Estimates, from a fitted model

Columns: ML-estimated band gap energy [eV]; ML-estimated highest Raman-active frequency [cm⁻¹]; ML-estimated thermal conductivity [W/(m K)]
barium gadolinium tantalate, 4.61, 770, 2.83
BiOBr₀.₁I₀.₉, 1.71, 470, 0.89
Hg₀.₉Cd₀.₁Br₂, 3.27, 230, 0.440
CsScS₂ (C2/c), 3.14, 360, 1.72
DyCuTeO, 2.12, 440, 2.01
K₂.₈₅B₀.₁₅N, 1.06, 600, 1.53
potassium metagermanate, 4.83, 790, 2.52
Mg(BrO3)2 (P21), 5.49, 900, 2.07
CuCr₀.₉₇Mn₀.₀₃O₂, 3.13, 710, 4.76
Cu₀.₁Li₀.₉GaO₂, 3.06, 760, 6.4
Te₂P₂S₉, 2.11, 570, 1.55
Ge0.07TePb0.93, 0.30, 40, 1.64
Hf0.27Ti0.73Se2, 0.12, 290, 2.64
As₂Pd₃S₃.₂Se₄.₈, 1.46, 420, 2.52
GeKSe₄Y, 2.24, 300, 1.10
Ca₆ZnCoGeN₇, 1.67, 810, 2.68
MoCu(BiO₃)₂, 1.72, 810, 1.47
NaCaC3N4, 4.32, 2100, 4.97
Sc₂ZnTe₄ (Fd3̄m), 0.63, 250, 1.53
GaInSeO₆, 3.86, 840, 6.0
Sn₀.₁₃Ca₀.₈₇Se, 2.65, 220, 1.75
SAuI₀.₈F₀.₂, 1.55, 490, 0.75
NiC2(ON)2, 3.43, 2400, 5.6
Na6Cl3O2, 4.01, 450, 2.55